Estimates for ideal, clean interfaces

Pnma HfSi(210) on Fm-3m ZrC(100) | ML-r2SCAN+rVV10 | W_sep: 2.1 J/m²
Fm-3m Au(110) on I4/mcm Ba3SiO5(001) | ML-r2SCAN+rVV10 (remark: this method failed a lab check: work of separation) | W_sep: 0.9 J/m²
Fm-3m VH2(111) on P6322 Ni3N(0001) | ML-r2SCAN+rVV10 | W_sep: 3.5 J/m²
C2/m TaSb2(001) on P63/mmc Mg(0001) | ML-r2SCAN+rVV10 | W_sep: 1.8 J/m²
R-3m MoB2(10-11)/Im-3m W(110) interface | ML-r2SCAN+rVV10 | W_sep: 6.5 J/m²
Pnnm OsP2(010)/P3121 GeO2(10-10) interface | ML-r2SCAN+rVV10 | W_sep: 2.2 J/m²
Pm-3m TmIn3(110)/Fd-3m YIr2(110) interface | ML-r2SCAN+rVV10 | W_sep: 3.4 J/m²
Pnma SrIn2O4(001)/I4/mmm Bi2O2Te(101) interface | ML-r2SCAN+rVV10 | W_sep: 0.8 J/m²
P63/mmc MoSe2(0001)/P63/mmc Li3As(10-10) interface | ML-r2SCAN+rVV10 | W_sep: 0.4 J/m²
P-6m2 WC(10-11)/Fm-3m SrF2(111) interface | ML-r2SCAN+rVV10 (remark: this method failed a lab check: work of separation) | W_sep: 0.8 J/m²
F-43m ZnSe(110)/Fm-3m NaBr(110) interface | ML-r2SCAN+rVV10 | W_sep: 0.6 J/m²
Cmcm ZrSi(111)/Fm-3m ThGe(100) interface | ML-r2SCAN+rVV10 | W_sep: 2.1 J/m²
I-42d MgGeP2(001) on P-3m1 MgBe2N2(0001) | ML-r2SCAN+rVV10 | W_sep: 0.7 J/m²
I41md TaP(101)/I4/mmm HfH2(101) interface | ML-r2SCAN+rVV10 | W_sep: 2.9 J/m²
Fd-3m Fe3O4(110) on R-3m Ba3Nb2O8(01-12) | ML-r2SCAN+rVV10 (remark: this method failed a lab check: work of separation) | W_sep: 1.3 J/m²
C2/c Li3TaO4(001)/Ibam SiSe2(010) interface | ML-r2SCAN+rVV10 | W_sep: 0.3 J/m²